hexagonal Zn3Ca (P63/mmc), (10-10) surface plane by ML-RPBE → OH adsorption energy using the revised PBE functional of Hammer, Hansen and Nørskov -1.36 eV
rhombohedral YBr (R-3m), (0001) surface plane by ML-RPBE → CO adsorption energy using the revised PBE functional of Hammer, Hansen and Nørskov -0.30 eV
tetragonal SnZn2GeP4 (I-4), (100) surface plane by an ML model of the study of adsorption in HSE06+D4 (starting from r2SCAN+rVV10's structures) → CO adsorption energy (HSE06+D4) -0.68 eV
tetragonal Fe2SnP2 (I4/mmm), (001) surface plane by ML-RPBE → DFT-RPBE adsorption energy E_ads of N 0.58 eV
MgNb14Sn2Ir21 (Immm), (101) surface by ML-BEEF-vdW, on RPBE's structures → E_ads(S) from BEEF-vdW -2.50 eV
CaRuSb2Te6 (C2/m), (131) surface by an ML model of the study of adsorption in HSE06 (starting from r2SCAN+rVV10's structures) → O adsorption energy (HSE06) 1.05 eV
tetragonal Pt2AgNa2 (I41/amd), (101) surface plane by ML-RPBE → OH adsorption energy using the revised PBE functional of Hammer, Hansen and Nørskov -0.33 eV
cubic AgCSe (P213), (100) surface plane by ML-r²SCAN → DFT-r2SCAN HCOO adsorption energy -0.86 eV